Predictions of a model fitted to DFT for materials that may not exist (not first-principles results):

ML-r²SCAN+rVV10 gives a-B₀.₈Na₀.₂O₁.₃ (remark: a learned potential made the glass) a mass per unit volume of 2.1 g/cc.
ML-HSE predicts that vanadium incorporated on the gallium sublattice in Sc₅GaS₉ (P1̄, no. 2) (remark: further charges may be stable) has a donor level (0/1+) above E_v of 0.5 eV.
ML-r²SCAN gives Sc₄Ag₃In (Im3̄m, no. 229) a bulk modulus of 86 GPa.
ML-r²SCAN gives Al₂O₃ with a LaSi metal gate (remark: a learned potential made the glass) a rigid work of separation of 2.4 J/m2.
ML-r²SCAN+U predicts that Li₂TiMn₂GeO₁₀ (Fdd2, no. 43) has an electron band mass of 4 m_0.
ML-r²SCAN predicts that Nb₄Al₂₄Ge₃Au₃ (I4/mmm, no. 139) has a bulk modulus of 120 GPa.
ML-RPBE predicts that the (102) surface of HfNiP (Pnma) has a *CO adsorption energy ΔE from RPBE of -1.6 eV.
ML-r²SCAN+rVV10 gives Be(0001) deposited on Ni₂B(101) (remark: this method failed a lab check) a work of interfacial separation per unit area of 4.0 J/m2.
ML-r²SCAN gives TiMoN (P6₂22, no. 180) a bulk modulus of 276 GPa.
ML-r²SCAN+rVV10 predicts that amorphous Zn56Ga25In13W6 oxide (remark: a learned potential made the glass) has a Young's modulus (Y) of 94 GPa.
ML-r²SCAN+rVV10 with HSE06 band edges gives a PdTe₂(0001)/Ar(110) Schottky contact (remark: this method failed a lab check) a Schottky barrier to the conduction band of 4.1 eV.
ML-r²SCAN+rVV10 predicts that RhPdBi₆ (C2/m, no. 12) has a formation energy per atom of -0.1 eV atom⁻¹.